ML-r²SCAN+rVV10 gives AcEu7Ge7PbO20 (space group I4mm) a predicted band gap of 0.00 eV.
ML-r²SCAN+U gives strontium lanthanum manganese oxide (SrLa2MnO6) (space group C2, monoclinic) a predicted band gap of 2.52 eV.